Ca10Ni12Ge18Pd5 (P4/mmm)
functional: ML-DFT-r2SCAN
estimated electronic band gap: 0.0 eV

largely disordered Hf3Cu/a-HfSiO4
functional: ML-DFT-r2SCAN
remark: a learned potential made the glass; this method failed a lab check
effective work function (EWF): 3.9 eV

AmS2Rh2 (C2/m, No. 12)
functional: ML-DFT-HSE06
estimated electronic band gap: 0.0 eV

hexagonal BaAgSb(10-12) with a cubic SrTiO3(110) overlayer
functional: ML-r²SCAN+rVV10 with HSE06 band edges
valence band offset of SrTiO3 with respect to BaAgSb: -3.5 eV

RuCeRbH6 (F-43m, No. 216), Ce vacancy
functional: ML-r²SCAN with HSE06 band edges
remark: further charges may be stable
transition level ε(0/-) measured from the VBM: 1.3 eV

Bi2CuPtO6 (P21/c), at 300 K
functional: ML-DFT-r2SCAN
isotopically pure κ_ph: 3.2 W m-1 K-1

Al2GeO4F2 (Pnma, No. 62), Cr dopant on an Al site
functional: ML-DFT-HSE06
remark: further charges may be stable
transition level ε(0/-) measured from the VBM: 6.1 eV

Al0.1875Ga0.8125As0.9375Sb0.0625/Al0.0625Ga0.9375As on GaAs0.6875P0.3125(001)
functional: ML-HSE06 with spin–orbit coupling
remark: this method failed a lab check
valence band offset of Al0.1875Ga0.8125As0.9375Sb0.0625 with respect to Al0.0625Ga0.9375As: 0.1 eV